Surrogate-model predictions

titanium aluminum carbide 312 (0001) [P63/mmc]/iron palladium (101) [P4/mmm] junction; surrogate r2SCAN+rVV10; interfacial work of separation 4.5 J/m2
niobium (110)/rutile-type ruthenium dioxide (110) interface; surrogate r2SCAN+rVV10 (remark: this method has passed no lab check, and failed one on pairs that react); interfacial work of separation 4.5 J/m2
Ti9Se2 (100) [Pbam]/cadmium selenide (11-20) [P63mc] junction; surrogate r2SCAN+rVV10 (remark: this method failed a lab check: work of separation); interfacial work of separation 2.4 J/m2
copper (100) [Fm-3m]/indium fluoride (11-20) [R-3c] junction; surrogate r2SCAN+rVV10 (remark: this method failed a lab check: work of separation); interfacial work of separation 1.37 J/m2